{"compound": "LaGe/AlN(000-1) Schottky contact", "method": "ML-r²SCAN with HSE06 band edges", "remark": "this method failed a lab check", "n-type Schottky barrier [eV]": 2.8}
{"compound": "Ga/ZnO(10-10) Schottky contact", "method": "ML-r²SCAN with HSE06 band edges", "remark": "this method failed a lab check", "n-type Schottky barrier [eV]": -0.2}
{"compound": "CuAl/GaN(10-10) Schottky contact", "method": "ML-r²SCAN with HSE06 band edges", "remark": "this method failed a lab check", "n-type Schottky barrier [eV]": 0.9}
{"compound": "MgGa2/β-Ga2O3(100) Schottky contact", "method": "ML-r²SCAN with HSE06 band edges", "remark": "this method failed a lab check", "n-type Schottky barrier [eV]": 0.1}
{"compound": "Ca5Sb3 on 3C-SiC(110)", "method": "ML-r²SCAN with HSE06 band edges", "remark": "this method failed a lab check", "n-type Schottky barrier [eV]": 0.6}
{"compound": "Ti3Pd5/Si(110) Schottky contact", "method": "ML-r²SCAN with HSE06 band edges", "remark": "this method failed a lab check", "n-type Schottky barrier [eV]": 0.5}
{"compound": "YCo2 on AlGaN2(0001)", "method": "ML-r²SCAN with HSE06 band edges", "remark": "this method failed a lab check", "n-type Schottky barrier [eV]": 1.0}
{"compound": "ScCu/diamond(110) Schottky contact", "method": "ML-r²SCAN with HSE06 band edges", "remark": "this method failed a lab check", "n-type Schottky barrier [eV]": 4.4}
{"compound": "WN/BAs(110) Schottky contact", "method": "ML-r²SCAN with HSE06 band edges", "remark": "this method failed a lab check", "n-type Schottky barrier [eV]": 1.4}
{"compound": "VRh/Ge(001) Schottky contact", "method": "ML-r²SCAN with HSE06 band edges", "remark": "this method failed a lab check", "n-type Schottky barrier [eV]": 0.6}
{"compound": "YPt3/diamond(111) Schottky contact", "method": "ML-r²SCAN with HSE06 band edges", "remark": "this method failed a lab check", "n-type Schottky barrier [eV]": 4.2}
{"compound": "TiP/GaP(001) Schottky contact", "method": "ML-r²SCAN with HSE06 band edges", "remark": "this method failed a lab check", "n-type Schottky barrier [eV]": 1.1}
{"compound": "PtBi2/β-Ga2O3(001) Schottky contact", "method": "ML-r²SCAN with HSE06 band edges", "remark": "this method failed a lab check", "n-type Schottky barrier [eV]": 0.8}
{"compound": "TaV2/Si(001) Schottky contact", "method": "ML-r²SCAN with HSE06 band edges", "remark": "this method failed a lab check", "n-type Schottky barrier [eV]": 0.4}
{"compound": "VH2/InAlAs2(001) Schottky contact", "method": "ML-r²SCAN with HSE06 band edges", "remark": "this method failed a lab check", "n-type Schottky barrier [eV]": 0.4}
{"compound": "TaNi2Ga/Ge(111) Schottky contact", "method": "ML-r²SCAN with HSE06 band edges", "remark": "this method failed a lab check", "n-type Schottky barrier [eV]": 0.5}